Output of a DFT surrogate (not first-principles results)

- SrCr3(P2O7)2 in P21/c: ML-r2SCAN+U effective mass of electrons 26.9 m0
- CaGaBi2 (10-10) surface in P-3m1: ML-DFT (r2SCAN) electron work function 3.90 eV